Neural-network predictions (not calculations).

P6$_{3}$/mmc Tm(10$\bar{1}$1)/Pm$\bar{3}$m CsPbF$_{3}$(100) interface
functional: ML-r²SCAN+rVV10
remark: this method failed a lab check
ideal work of separation: 2.5 J m-2

Fm-3m Al(111) on P4/nmm LaOF(101)
functional: ML-r²SCAN+rVV10
remark: this method failed a lab check
ideal work of separation: 0.8 J m-2

Pm$\bar{3}$m Ca$_{3}$SnO(100)/Fm$\bar{3}$m SrSe(100) interface, coincidence cell 2
functional: ML-r²SCAN+rVV10
remark: this method failed a lab check
ideal work of separation: 0.7 J m-2

P6$_{3}$/m Ba$_{4}$Ta$_{2}$O$_{9}$(0001)/P6$_{3}$/mmc Ti$_{3}$Al(0001) interface
functional: ML-r²SCAN+rVV10
remark: this method failed a lab check
ideal work of separation: 1.0 J m-2

P6$_{3}$mc InN(10$\bar{1}$0)/R$\bar{3}$m NiBr$_{2}$(0001) interface
functional: ML-r²SCAN+rVV10
remark: this method failed a lab check
ideal work of separation: 0.3 J m-2

R$\bar{3}$m KHoS$_{2}$(10$\bar{1}$1)/F$\bar{4}$3m TaRuSb(110) interface
functional: ML-r²SCAN+rVV10
remark: this method failed a lab check
ideal work of separation: 1.0 J m-2

P2$_{1}$/m HfSe$_{3}$(001)/Fd$\bar{3}$m Ca$_{2}$Ta$_{2}$O$_{7}$(100) interface
functional: ML-r²SCAN+rVV10
remark: this method failed a lab check
ideal work of separation: 0.3 J m-2

Pnnm Zr2Se(010) on P63/mmc BaNiO3(10-10)
functional: ML-r²SCAN+rVV10
remark: this method failed a lab check
ideal work of separation: 3.9 J m-2

P4/mmm TiAl(101)/R$\bar{3}$m RbYS$_{2}$(0001) interface
functional: ML-r²SCAN+rVV10
remark: this method failed a lab check
ideal work of separation: 0.2 J m-2

C2/m In$_{2}$Si$_{2}$O$_{7}$(110)/C2/c Nb$_{2}$O$_{5}$(111) interface
functional: ML-r²SCAN+rVV10
remark: this method failed a lab check
ideal work of separation: 1.2 J m-2

Cmcm MgTi2O5(110) on Cm AlGa3N4(010) [wurtzite (11-20)]
functional: ML-r²SCAN+rVV10
remark: this method failed a lab check
ideal work of separation: 1.6 J m-2

Fm$\bar{3}$m CaTe(100)/I4/mcm RbN$_{3}$(001) interface
functional: ML-r²SCAN+rVV10
remark: this method failed a lab check
ideal work of separation: 0.5 J m-2